ML estimates for known or invented materials (not simulated directly)

Formula  Functional  Remark  Result
stack of two Cu2WSe4 monolayers  ML-r2SCAN+rVV10  this method failed a lab check  W_sep 0.308 J/m²
silica(001) (P41212)/orthorhombic Bi2TeO5(100) heterostructure  ML-r2SCAN+rVV10 with HSE06 band edges  -  E_v(film) - E_v(substrate) -2.25 eV